Neural-network predictions (not first-principles results).

Calculations on NaSbO3/Sr0.5Pb0.5Sn0.75Ge0.25O3 on NdScO3(001) with an ML model of a dielectric-dependent hybrid + spin-orbit coupling (remark: this method failed a lab check) yield a VBO (NaSbO3 relative to Sr0.5Pb0.5Sn0.75Ge0.25O3) of -1.12 eV.
Calculations on CaSnO3/Ba0.5Pb0.5TiO3 on K0.5Ag0.5Ta0.75Sb0.25O3(001) with an ML model of a dielectric-dependent hybrid + spin-orbit coupling (remark: this method failed a lab check) yield a VBO (CaSnO3 relative to Ba0.5Pb0.5TiO3) of -1.72 eV.
With an ML model of a dielectric-dependent hybrid + spin-orbit coupling, we obtain for β-Al1.5Ga0.5O3/β-Ga2O3 on β-Al0.25In0.25Ga1.5O3(010) (remark: this method failed a lab check) a VBO (β-Al1.5Ga0.5O3 relative to β-Ga2O3) of -0.14 eV.
Calculations on PbHf0.25Ti0.75O3/KTa0.5Nb0.5O3 on LSAT(001) with an ML model of a dielectric-dependent hybrid + spin-orbit coupling (remark: this method failed a lab check) yield a VBO (PbHf0.25Ti0.75O3 relative to KTa0.5Nb0.5O3) of 1.30 eV.
Calculations on BaTiO3/NaTaO3 on Ba0.5Pb0.5Hf0.25Sn0.75O3(001) with an ML model of a dielectric-dependent hybrid + spin-orbit coupling (remark: this method failed a lab check) yield a VBO (BaTiO3 relative to NaTaO3) of 0.28 eV.
With an ML model of a dielectric-dependent hybrid + spin-orbit coupling, we obtain for NaSbO3/SrSn0.75Ti0.25O3 on SrTiO3(001) (remark: this method failed a lab check) a VBO (NaSbO3 relative to SrSn0.75Ti0.25O3) of -0.42 eV.
Calculations on β-Al1.25In0.5Ga0.25O3/β-(Al0.75Ga0.25)2O3 on β-Al0.5In0.25Ga1.25O3(001) with an ML model of a dielectric-dependent hybrid + spin-orbit coupling (remark: this method failed a lab check) yield a VBO (β-Al1.25In0.5Ga0.25O3 relative to β-Al1.5Ga0.5O3) of 0.19 eV.
Calculations on β-(In0.25Ga0.75)2O3/β-(In0.125Ga0.875)2O3 on β-Al0.25Ga1.75O3(001) with an ML model of a dielectric-dependent hybrid + spin-orbit coupling (remark: this method failed a lab check) yield a VBO (β-In0.5Ga1.5O3 relative to β-In0.25Ga1.75O3) of 0.12 eV.
With an ML model of a dielectric-dependent hybrid + spin-orbit coupling, we obtain for β-(Al0.75Ga0.25)2O3/β-Ga2O3 on β-Ga2O3(−201) (remark: this method failed a lab check) a VBO (β-Al1.5Ga0.5O3 relative to β-Ga2O3) of -0.35 eV.
Calculations on β-(In0.125Ga0.875)2O3/β-AlIn0.5Ga0.5O3 on β-Al0.25Ga1.75O3(010) with an ML model of a dielectric-dependent hybrid + spin-orbit coupling (remark: this method failed a lab check) yield a VBO (β-In0.25Ga1.75O3 relative to β-AlIn0.5Ga0.5O3) of 0.01 eV.
Calculations on Ba0.5Pb0.5SnO3/KTaO3 on LSAT(001) with an ML model of a dielectric-dependent hybrid + spin-orbit coupling (remark: this method failed a lab check) yield a VBO (Ba0.5Pb0.5SnO3 relative to KTaO3) of 0.61 eV.
Calculations on Ba0.5Sr0.5Sn0.5Ti0.5O3/Y0.5Bi0.5Al0.25Sc0.75O3 on SrTiO3(001) with an ML model of a dielectric-dependent hybrid + spin-orbit coupling (remark: this method failed a lab check) yield a VBO (Ba0.5Sr0.5Sn0.5Ti0.5O3 relative to Y0.5Bi0.5Al0.25Sc0.75O3) of -1.42 eV.
Calculations on SrZrO3/YLuO3 on KNbO3(001) with an ML model of a dielectric-dependent hybrid + spin-orbit coupling (remark: this method failed a lab check) yield a VBO (SrZrO3 relative to YLuO3) of -0.99 eV.
Calculations on Ba0.5Sr0.5ZrO3/Sr0.5Pb0.5Zr0.5Hf0.5O3 on SrTiO3(001) with an ML model of a dielectric-dependent hybrid + spin-orbit coupling (remark: this method failed a lab check) yield a VBO (Ba0.5Sr0.5ZrO3 relative to Sr0.5Pb0.5Zr0.5Hf0.5O3) of -1.25 eV.
With an ML model of a dielectric-dependent hybrid + spin-orbit coupling, we obtain for BaTiO3/SrSn0.25Ti0.75O3 on SrTiO3(001) (remark: this method failed a lab check) a VBO (BaTiO3 relative to SrSn0.25Ti0.75O3) of 0.42 eV.
With an ML model of a dielectric-dependent hybrid + spin-orbit coupling, we obtain for LaGaO3/K0.5Na0.5TaO3 on SrHf0.25Ti0.75O3(001) (remark: this method failed a lab check) a VBO (LaGaO3 relative to K0.5Na0.5TaO3) of 0.07 eV.